Estimated by a model fitted to DFT

BAs (F-43m), Se migration by the interstitial mechanism, zinc-blende, charge 0 by surrogate HSE => migration barrier 1.63 eV